Machine-learning estimates, not calculations

## film of tetragonal FePd(101) on cubic LiBr(100)
ML-estimated r2SCAN+rVV10 results
remark: this method failed a lab check: work of separation
work of separation (WoS): 0.5 J/m^2

## film of tetragonal TiAlN2(001) [rock salt (100)] on orthorhombic FeAl3Si2(001)
ML-estimated r2SCAN+rVV10 results
work of separation (WoS): 2.58 J/m^2

## P4/mmm MnPt(110) on Fm-3m PbSe(110)
ML-estimated r2SCAN+rVV10 results
remark: this method failed a lab check: work of separation
work of separation (WoS): 1.43 J/m^2

## film of face-centered cubic Rh(100) on monoclinic Ta2O5(110)
ML-estimated r2SCAN+rVV10 results
remark: this method failed a lab check: work of separation
work of separation (WoS): 1.44 J/m^2

## bismite-type Bi2O3(−101)–Cr(110) interface
ML-estimated r2SCAN+rVV10 results
remark: this method failed a lab check: a work of adhesion's change between two substrates
interfacial cleavage energy: 2.09 J/m^2

## film of hexagonal SrAg5(10-10) on orthorhombic Cr3C2(001)
ML-estimated r2SCAN+rVV10 results
work of separation (WoS): 2.35 J/m^2

## film of fluorite-type PtIn2(111) on D03 Fe3Si(111)
ML-estimated r2SCAN+rVV10 results
work of separation (WoS): 2.6 J/m^2

## film of tetragonal Nb3Si2(111) on tetragonal TiAl3(001)
ML-estimated r2SCAN+rVV10 results
work of separation (WoS): 3.41 J/m^2

## film of trigonal AgScSe2(0001) on tetragonal CuInS2(101)
ML-estimated r2SCAN+rVV10 results
work of separation (WoS): 0.75 J/m^2

## film of tetragonal Fe2B(001) on tetragonal Li2CN2(100)
ML-estimated r2SCAN+rVV10 results
remark: this method failed a lab check: work of separation
work of separation (WoS): 0.81 J/m^2

## film of cubic SrHg(110) on CrSi2-type NbGe2(10-10)
ML-estimated r2SCAN+rVV10 results
work of separation (WoS): 1.91 J/m^2

## film of hexagonal LaGa2(0001) on rhombohedral BiI3(01-12)
ML-estimated r2SCAN+rVV10 results
remark: this method failed a lab check: work of separation
work of separation (WoS): 2.31 J/m^2

## Ag(001) on Bi2O3(−101) (bismite structure)
ML-estimated r2SCAN+rVV10 results
remark: this method failed a lab check: a work of adhesion's change between two substrates
interfacial cleavage energy: 0.8 J/m^2

## Pm-3m ScPt3(110) on R-3m NaInSe2(10-14)
ML-estimated r2SCAN+rVV10 results
remark: this method failed a lab check: work of separation
work of separation (WoS): 1.85 J/m^2

## film of face-centered cubic Pd(110) on cubic ThN(100)
ML-estimated r2SCAN+rVV10 results
work of separation (WoS): 3.7 J/m^2

## film of tetragonal V3B2(201) on cubic Li2AgSb(110)
ML-estimated r2SCAN+rVV10 results
remark: this method failed a lab check: work of separation
work of separation (WoS): 2.13 J/m^2

## film of cubic Sc3InN(110) on cubic GaP(110)
ML-estimated r2SCAN+rVV10 results
remark: this method failed a lab check: work of separation
work of separation (WoS): 1.88 J/m^2

## film of cubic TmAu(111) on cubic VH2(111)
ML-estimated r2SCAN+rVV10 results
work of separation (WoS): 2.04 J/m^2

## film of body-centered cubic W(110) on tetragonal LaCuOSe(101)
ML-estimated r2SCAN+rVV10 results
remark: this method failed a lab check: work of separation
work of separation (WoS): 1.98 J/m^2

## film of hexagonal ZrB2(0001) on hexagonal NbAu2(10-10)
ML-estimated r2SCAN+rVV10 results
work of separation (WoS): 6.31 J/m^2

## film of tetragonal FeNi(101) on cubic SrTl(111)
ML-estimated r2SCAN+rVV10 results
work of separation (WoS): 2.06 J/m^2

## F-43m ZnS(110) on Cmc21 Rb2S3(100)
ML-estimated r2SCAN+rVV10 results
work of separation (WoS): 0.59 J/m^2

## Al(111) on Y2SiO5(001) (X2 oxyorthosilicate structure)
ML-estimated r2SCAN+rVV10 results
remark: this method failed a lab check: a work of adhesion's change between two substrates
interfacial cleavage energy: 0.98 J/m^2

## film of tetragonal Hf5Te4(110) on pyrochlore Bi2Ir2O7(100)
ML-estimated r2SCAN+rVV10 results
work of separation (WoS): 2.98 J/m^2

## film of cubic PtSn2(111) on tetragonal NbP(001)
ML-estimated r2SCAN+rVV10 results
work of separation (WoS): 2.71 J/m^2

## film of face-centered cubic Pt(100) on rhombohedral Y2C(10-14)
ML-estimated r2SCAN+rVV10 results
work of separation (WoS): 4.42 J/m^2

## P63/mmc Er(10-11) on P-3m1 MgCl2(0001)
ML-estimated r2SCAN+rVV10 results
remark: this method failed a lab check: work of separation
work of separation (WoS): 0.39 J/m^2

## film of cubic BaSnO3(110) on tetragonal BaSrTi2O6(100) [perovskite (110)]
ML-estimated r2SCAN+rVV10 results
work of separation (WoS): 3.15 J/m^2

## film of trigonal ZrTe2(0001) on trigonal Hf2N2S(01-11)
ML-estimated r2SCAN+rVV10 results
remark: this method failed a lab check: work of separation
work of separation (WoS): 0.31 J/m^2

## Pnma Cr3C(001) on Fm-3m CeO2(111)
ML-estimated r2SCAN+rVV10 results
remark: this method failed a lab check: work of separation
work of separation (WoS): 3.04 J/m^2

## Pnma TlF3(010) on P42/mnm MgF2(110)
ML-estimated r2SCAN+rVV10 results
work of separation (WoS): 0.68 J/m^2

## film of tetragonal Nb5Te4(100) on monoclinic SrBi2O4(100)
ML-estimated r2SCAN+rVV10 results
remark: this method failed a lab check: work of separation
work of separation (WoS): 0.2 J/m^2